Machine-learning estimates, not calculations

Formula & Space group & System & Functional & Result \\
\hline
wurtzite ZnO & P63mc & Zr on Zn's site next to interstitial K & ML-predicted HSE06 & Fermi-level-dependent binding energy at the conduction band's bottom -0.89 eV \\
bixbyite In2O3 & - & complex of substitutional W on the In sublattice and a vacancy on the O site & ML-HSE06 & stabilization energy of the pair in W_In(+3) + v_O(+1) + 2 e⁻ → W_In–v_O(+2) 0.15 eV \\
CuAu-I ordered InGaAs2 & - & interstitial Cr adjacent to the Hf-on-In substitution, an ordered alloy & estimated HSE06 & binding energy of the complex formed via Hf_In(+1) + Cr_i(+1) + 2 e⁻ → Hf_In–Cr_i(0) -0.06 eV \\
β-Ga2O3 & - & first-neighbour pair formed by a single La atom replacing Ga and a vacant Ga site & ML-estimated HSE06 & charge-neutral pair binding energy 1.34 eV \\
HfZrO4 & Pc & 1NN complex of the Ca-on-Zr substitution with the O interstitial, an ordered alloy & ML-predicted HSE06 & complex binding energy with E_F at the conduction band's bottom 0.01 eV \\
α-Al2O3 & R-3c & Ba on Al's site next to Zn on Al's site & estimated HSE06 & reaction energy gain for Ba_Al(+1) + Zn_Al(+1) → Ba_Al–Zn_Al(+2) 0.81 eV \\
anatase TiO2 & I41/amd & complex of Fe on the Ti site and interstitial H & ML-estimated HSE06 & binding energy of the -1 complex 0.39 eV \\
zinc-blende GaP & - & nearest-neighbour pair of Ca on the Ga sublattice and the Br-on-P substitution & estimated HSE06 & binding energy of the neutral pair 2.43 eV \\